ML-PBEsol predicts that Bi1 Pd2 Rh3 Sc2 Sn2 Sr1 (No. 129) has a phonon-limited resistivity at 300 K of 35.5 μΩ cm. ML-HSE06+SOC gives In0.125Ga0.875As/Hg0.3125Zn0.6875Se on GaSb(001) (remark: this method failed a lab check) an electron barrier from the first layer into the second of 0.08 eV. ML-r²SCAN+U gives the (001) surface of Er2CuGe4O12 (P-1) (from the bulk band edges) (remark: 4f levels left out) an ionization energy of 7.73 eV. ML-r²SCAN+rVV10 with HSE06 band edges predicts that I-42d ZnSnP2(110) with a P6_3/mmc Re(10-10) overlayer (remark: this method failed a lab check) has an electron barrier of 0.77 eV. ML-r2SCAN gives Ge at infinite dilution in palladium (Pd) (No. 225) a heat of solution from its element of -1.45 eV. ML-r²SCAN+rVV10 with HSE06 band edges gives P-4m2 AlInP2(112) [zincblende (110)] with a Pm-3m TmMg(100) overlayer (remark: this method failed a lab check; 4f levels left out) an electron barrier of 0.90 eV. ML-r2SCAN predicts that a (31-1)-oriented surface of Ag2 In4 La3 (No. 12) has a surface energy of 0.85 J/m². ML-r2SCAN predicts that the (041) surface of Ce2TiN3 (C2/c) has a work function of 2.51 eV. ML-r²SCAN+rVV10 gives two-layer PbIrSe4 (remark: this method failed a lab check) a work of separation of 0.488 J/m². ML-r2SCAN gives cesium hydride (CsH) (No. 225) an electron effective mass of 0.46 electron masses. ML-r2SCAN gives ZnCa(CO3)2 (C2/c) an electron effective mass of 0.94 electron masses. ML-r²SCAN+rVV10 predicts that the Cu–Au antisite pair in Al2 Au1 Cu1 S7 Tm2 (No. 121) (charge: 0) has an energy to exchange two nearby atoms of 0.09 eV. ML-r²SCAN+rVV10 predicts that a-Y0.39Zr0.32Zn0.29O1.515 (remark: a learned potential made the glass) has a formation energy of -3.27 eV/atom. ML-HSE06 predicts that Be2GeSiAs4 (C2) has an estimated band gap of 1.23 eV. ML-HSE06+SOC gives the ZnTe0.5Se0.5–Al0.25Ga0.75As0.6875P0.3125 heterointerface, pseudomorphic on GaAs(001) (remark: this method failed a lab check) a hole barrier from the first layer into the second of 0.05 eV. ML-r²SCAN+rVV10 predicts that CsAuS2 (P4/mbm) (at 300 K) has an isotopically pure lattice thermal conductivity of 3.7 W/(m K). ML-r2SCAN predicts that a (110)-oriented surface of B8 Co9 Mn3 Sc5 (No. 123) has a surface energy of 2.46 J/m². ML-HSE06+SOC gives the ZnO–Ga0.875In0.125As heterointerface, pseudomorphic on GaAs(110) (remark: this method failed a lab check) an electron barrier from the first layer into the second of 0.08 eV. ML-r²SCAN+rVV10 gives F4 O1 Rb1 Sb1 (No. 12) a formation energy of -2.56 eV per atom. ML-r2SCAN gives amorphous Ga95Ti5 oxide (remark: a learned potential made the glass) a formation energy of -2.28 eV/atom. ML-r²SCAN and PBEsol gives Gd1 Nb3 O9 (No. 12) a static dielectric constant of 55.4. ML-r²SCAN with HSE06's shift predicts that amorphous Si20Sb69Te11 (remark: a learned potential made the glass; this method failed a lab check) has an estimated Tauc gap of 0.27 eV. ML-r²SCAN+rVV10 gives Ce1 Mg1 Na2 S4 (No. 10) an electron effective mass of 33 electron masses. an ML model of a dielectric-dependent hybrid+SOC gives the BiGaO3–YLu0.25In0.75O3 heterointerface, pseudomorphic on SrTiO3(001) (remark: this method failed a lab check) an electron barrier from the first layer into the second of 1.42 eV.